The ML-estimated elastic constant C12 of MgBrF (space group No. 129) is 37.0 gigapascals (room temperature). Recall that the ML-estimated elastic constant C12 of NaAgTeO₄ is 53 GPa. In the case of Cr₀.₄Fe₀.₆B₂, the room-temperature ML-estimated elastic stiffness constant C12 is 116 GPa.